Surrogate-model predictions

When a P-3m1 SrMg2Sb2 (10-11)/Pnma BiF3 (100) junction is calculated with ML-predicted r2SCAN+rVV10, the separation work is 0.82 J/m2. When a Fd-3m Co3O4 (110)/P21/c Pb2O3 (100) junction is calculated with ML-predicted r2SCAN+rVV10, the separation work is 1.34 J/m2. We ran ML-predicted r2SCAN+rVV10 on an I4/mmm Pt2Si (112)/Pm-3m TlBr (100) junction (remark: this method failed a lab check: work of separation) and found that its separation work is 0.72 J/m2. When a C2/m CuAl (001)/I4/m Ba2CaWO6 (110) junction is calculated with ML-predicted r2SCAN+rVV10 (remark: this method failed a lab check: work of separation), the separation work is 1.56 J/m2. We ran ML-predicted r2SCAN+rVV10 on an Ir (001) coating on rock salt-type SrO (110) (remark: this method failed a lab check: a work of adhesion's change between two substrates) and found that its ideal work of separation (W_sep) is 1.84 J/m2. We ran ML-predicted r2SCAN+rVV10 on a Pnma PtSi (011)/P42/mnm RuO2 (101) junction and found that its separation work is 2.38 J/m2. We ran ML-predicted r2SCAN+rVV10 on Pnma LaGaO3(001) on P21/c Ca3WO6(010) and found that its separation work is 2.76 J/m2. We ran ML-predicted r2SCAN+rVV10 on a P42/mnm CrO2 (100)/I4/mcm V5Si3 (110) junction and found that its separation work is 3.67 J/m2. When a W (110) coating on zircon-type ScPO4 (100) is calculated with ML-predicted r2SCAN+rVV10 (remark: this method failed a lab check: a work of adhesion's change between two substrates), the ideal work of separation (W_sep) is 1.01 J/m2. We ran ML-predicted r2SCAN+rVV10 on a Fm-3m Pd (111)/I41/amd Sn (110) junction and found that its separation work is 3.13 J/m2. We ran ML-predicted r2SCAN+rVV10 on a P4/mbm Nb3Si2 (100)/R-3m RbDyO2 (0001) junction (remark: this method failed a lab check: work of separation) and found that its separation work is 0.44 J/m2. When a R-3m RbHoSe2 (0001)/P-3m1 Ac2O3 (0001) junction is calculated with ML-predicted r2SCAN+rVV10, the separation work is 0.16 J/m2.